Approximate values from a learned model for possibly hypothetical materials (not first-principles results):

Task: estimate the ML-r2SCAN with HSE06 band edges result for substitutional Br on the S site in Cu1 In1 S4 Zn2 (space group I4̄2m) (in the growth regime where the defect forms most readily) (remark: further charges may be stable).
Answer: defect formation energy at mid-gap 0.7 eV

Task: estimate the ML-HSE06 result for the (11-20) surface of Ir2Se3 (space group R-3c) (from the bulk band edges).
Answer: ionization potential (IP) 5.6 eV

Task: estimate the ML-r2SCAN+rVV10 result for a film of TiTe₂ (0001) (P3̄m1) on ZnSiO₃ (100) (C2/c) (remark: this method failed a lab check).
Answer: work of separation W_sep 0.5 J/m²

Q: What does ML-r2SCAN give for Ru3 Sc1 Zr2 (space group P4/mmm)?
A: The formation energy per atom is -0.7 eV/atom.